Machine-learning estimates, not calculations

C40 NbGe2(0001)/zinc-blende AlSb(111)A stack by ML-estimated r²SCAN+rVV10 (remark: this method failed a lab check: work of separation) → work of interfacial separation 1.51 J/m^2
CuAu(101) on VB(101) (CrB structure) by ML-estimated r²SCAN+rVV10 (remark: this method has passed no lab check, and failed one on pairs that react) → work of separation (WoS) 3.13 J/m^2
cubic LaCd(100)/cubic LuPd(100) stack by ML-estimated r²SCAN+rVV10 → work of interfacial separation 2.7 J/m^2
fcc Au(111)/β-Mg2V2O7(010) stack by ML-estimated r²SCAN+rVV10 (remark: this method failed a lab check: work of separation) → work of interfacial separation 0.45 J/m^2
C40 TaGe2(10-11)/orthorhombic KO(111) stack by ML-estimated r²SCAN+rVV10 (remark: this method failed a lab check: work of separation) → work of interfacial separation 0.55 J/m^2
Pm-3m ScPt(110) on Pm-3m FeRh(111) by ML-estimated r²SCAN+rVV10 → work of interfacial separation 3.02 J/m^2
tetragonal NbP(101)/tetragonal TaP(103) stack by ML-estimated r²SCAN+rVV10 → work of interfacial separation 2.49 J/m^2
orthorhombic HfSi(110)/tetragonal HgCdTe2(112) [zincblende (110)] stack by ML-estimated r²SCAN+rVV10 (remark: this method failed a lab check: work of separation) → work of interfacial separation 1.16 J/m^2
orthorhombic Nb5B6(010)/cubic ScAuSn(110) stack by ML-estimated r²SCAN+rVV10 (remark: this method failed a lab check: work of separation) → work of interfacial separation 3.34 J/m^2
P-3m1 Ta2C(0001) on Fm-3m HfB12(111) by ML-estimated r²SCAN+rVV10 → work of interfacial separation 8.1 J/m^2
Pbcn V2C(111) on P4/nmm Ta2Se(001) by ML-estimated r²SCAN+rVV10 → work of interfacial separation 1.9 J/m^2
rhombohedral LaCuO3(11-20)/C49 ZrSi2(001) stack by ML-estimated r²SCAN+rVV10 → work of interfacial separation 3.7 J/m^2
tetragonal La2Pd2O5(110)/cubic MgAl2O4(111) stack by ML-estimated r²SCAN+rVV10 → work of interfacial separation 2.9 J/m^2
cubic ZnSe(111)A/hexagonal ZnS(0001)A stack by ML-estimated r²SCAN+rVV10 → work of interfacial separation 1.18 J/m^2
P-43m Cu3TaSe4(110) on I-42d ZnGeP2(110) by ML-estimated r²SCAN+rVV10 → work of interfacial separation 0.85 J/m^2
fcc Au(111)/tetragonal NbP(001) stack by ML-estimated r²SCAN+rVV10 → work of interfacial separation 3.53 J/m^2
fcc Au(100)/tetragonal TiSb2(101) stack by ML-estimated r²SCAN+rVV10 → work of interfacial separation 2.07 J/m^2
L12 NbIr3(111)/tetragonal YSi2(001) stack by ML-estimated r²SCAN+rVV10 → work of interfacial separation 4 J/m^2
Pd(001) on Sn-ended CaSnO3(010) (orthorhombic perovskite structure) by ML-estimated r²SCAN+rVV10 (remark: this method failed a lab check: a work of adhesion's change between two substrates) → work of separation (WoS) 1.96 J/m^2
orthorhombic Co2Si(100)/orthorhombic Ti3B4(001) stack by ML-estimated r²SCAN+rVV10 → work of interfacial separation 5.6 J/m^2
orthorhombic Ag3Sn(001)/monoclinic As2Te3(001) stack by ML-estimated r²SCAN+rVV10 (remark: this method failed a lab check: work of separation) → work of interfacial separation 0.65 J/m^2
Pb(001) coating on C40-type NbSi2(0001) by ML-estimated r²SCAN+rVV10 (remark: this method has passed no lab check, and failed one on pairs that react) → work of separation (WoS) 1.59 J/m^2
pyrochlore Bi2Ir2O7(100)/cubic Mo3Ga(110) stack by ML-estimated r²SCAN+rVV10 → work of interfacial separation 3.85 J/m^2
trigonal HfTe2(0001)/chalcopyrite CaGeN2(110) stack by ML-estimated r²SCAN+rVV10 (remark: this method failed a lab check: work of separation) → work of interfacial separation 0.42 J/m^2
Fm-3m TaC(100) on Pnma SrCaGe(101) by ML-estimated r²SCAN+rVV10 (remark: this method failed a lab check: work of separation) → work of interfacial separation 1.26 J/m^2
tetragonal TiGa3(112)/cubic Nb3Sn(110) stack by ML-estimated r²SCAN+rVV10 → work of interfacial separation 4.2 J/m^2
cubic CoAl(110)/monoclinic TiO(201) stack by ML-estimated r²SCAN+rVV10 → work of interfacial separation 2.74 J/m^2
tetragonal WO3(001)/tetragonal Cu2HgGeS4(001) stack by ML-estimated r²SCAN+rVV10 → work of interfacial separation 0.46 J/m^2
cubic ScB12(110)/rhombohedral BiAlO3(11-20) stack by ML-estimated r²SCAN+rVV10 (remark: this method failed a lab check: work of separation) → work of interfacial separation 2.78 J/m^2
fluorite-type NiSi2(111)/cubic RuAl(100) stack by ML-estimated r²SCAN+rVV10 → work of interfacial separation 5.41 J/m^2
rhombohedral Ni3C(10-14)/tetragonal BaAu2O4(112) stack by ML-estimated r²SCAN+rVV10 (remark: this method failed a lab check: work of separation) → work of interfacial separation 3.63 J/m^2
Pm-3m YMg(100) on F-43m AgI(110) by ML-estimated r²SCAN+rVV10 (remark: this method failed a lab check: work of separation) → work of interfacial separation 1.82 J/m^2